Machine-learning estimates for possibly hypothetical materials (not first-principles results).

With ML-r²SCAN, we obtain for Cd6 Ir6 Y1 (Immm) a minimum plasma frequency of 2.57 eV.
Calculations on Ag2 Cu2 In2 Mg1 Zr1 (P-4m2) with ML-r²SCAN yield a minimum plasma frequency of 4.17 eV.
Calculations on La3Au2 (R-3) with ML-r²SCAN yield a minimum plasma frequency of 1.87 eV.
With ML-r²SCAN, we obtain for Ge2 Pd8 Si3 Sn3 (Pmmm) a minimum plasma frequency of 3.23 eV.